All results below come from a machine-learned surrogate that estimates what the named method would give; none is a calculation or measurement. Some random noise has been added.

Evaluating the work of separation (relaxed, with the impurity staying on whichever surface gives the lower energy) for a layer of Ru(0001) on a substrate of Ga-ended 211 MAX-type Ti2GaC(0001) with 1.1e15 atoms/cm² of S sandwiched between them (remark: not checked against measurements) with ML-estimated r2SCAN gives about 1.06 J/m2.
We consider one Cr atom in an interstitial position held at the vacancy-dopant cluster Se3V in silicon, for which the ML-estimated HSE06 interstitial binding energy (relative to the existing neutral cluster and a distant neutral interstitial, positive if bound) is about 0.9 eV.
When the 1NN complex of substitutional Ti on the In site with F on the P sublattice in InP (remark: all defects neutral) is treated with ML-estimated HSE06, the defect-defect binding energy is 1.1 eV.
Applied to an extra Ni atom between lattice sites at the interface of Mo3Ge on Ge(001) (remark: an idealized interface), ML-estimated r2SCAN gives the segregation energy (minimum dopant energy over interface sites minus its energy within the semiconductor) as -2.4 eV.
Method: ML-estimated HSE06; property: pairing energy (isolated neutral defects minus neutral pair, positive if bound); structure: SiGe with H occupying one Ge site sitting right next to an interstitial Li atom; value: 2.09 eV.
ML-estimated r2SCAN | one In atom in place of a host Ge atom at the buried interface of OsB2 (relaxed from COD 1510804)-covered Ge(001) (remark: an idealized interface) | segregation energy (final minus initial energy as the dopant leaves the semiconductor interior for the best interface site) | -0.3 eV
ML-estimated HSE06 incremental interstitial binding energy for the B4V cluster in Ge (Fd-3m) after capturing interstitial Na (remark: all defects neutral): about 3.47 eV.
The ML-estimated HSE06 result for the association energy (energy released on pairing, with all species neutral) of the nearest-neighbour configuration of an interstitial C atom and an extra Mn atom between lattice sites in germanium is about 2.34 eV.
For an interstitial Fe atom captured by a vacancy left by a missing N atom in Si2N2O (Cmc21), the ML-estimated HSE06 pair binding energy (energy of the isolated neutral defects minus that of the neutral pair) is about 4.9 eV.
Entry for a single vanadium interstitial in the interfacial region of Al/Ge(111) (remark: an idealized interface): ML-estimated r2SCAN segregation energy (energy change on moving the dopant from inside the semiconductor to its most stable interface site) = -2.4 eV.
The value we adopt for the ML-estimated HSE06 binding energy (separated minus paired, all defects neutral) of an extra B atom between lattice sites directly beside a single Cl interstitial in zinc-blende GaAs is about 1.63 eV.
Checked the ML-estimated r2SCAN segregation energy per dopant atom for a single As atom replacing Si at the interface of TaB on Si(110) (remark: an idealized interface) and got -0.8 eV.
The ML-estimated r2SCAN result for the relaxed adhesion energy (work per area to split the interface, minimized over which surface keeps the impurity) of the Pb(001)/NiSi(011) (MnP structure) boundary decorated with 12.6 F atoms per square nanometre (remark: not checked against measurements) is 0.2 J/m².
